Formula, Space group, Case, Method, Remark, Result
GaTiTePo₂Cl, "P3̄m1, no. 164", (0001) surface plane, ML-r2SCAN+D4, -, surface energy per unit area 0.1 J/m2
"amorphous Ge–As–Te–Se (26 at.% Ge, 5 at.% As, 41 at.% Te and 28 at.% Se)", -, -, ML-r2SCAN+rVV10, a learned potential made the glass, elastic modulus 19 GPa
Ti₃Al₂Ge₃Mo₂₈, "I4̄m2, no. 119", -, ML-r²SCAN, -, electron-phonon resistivity at 300 K 26 μΩ-cm
RbTaO₂, "P6₃/mmc, no. 194", T/K = 300, ML-r²SCAN, -, κ_L (isotopically pure) 31 W/mK